# ML estimates for known or invented materials (not simulated directly)

With ML-DFT-r2SCAN, we obtain for a (11-2)-oriented surface of monoclinic Er$_{2}$Ni$_{9}$Sb$_{3}$ (C2/c, monoclinic) a surface energy σ of 1.4 J m⁻².
With ML-DFT-r2SCAN, we obtain for non-crystalline Fe$_{14}$B$_{80}$Cl$_{6}$ (at.%, mass density 2.502 g cm⁻³) (remark: a learned potential made the glass) a zero-frequency dielectric constant of 18.